Within ML-r2SCAN+rVV10, Sr4Sb2O (103) [#139] is found to have an ionization energy of 2.23 eV.

Sn(100) on CaCO3(10−14) (calcite structure) was studied in ML-r2SCAN+rVV10 (remark: this method failed a lab check), where its separation work equals 0.37 J/m².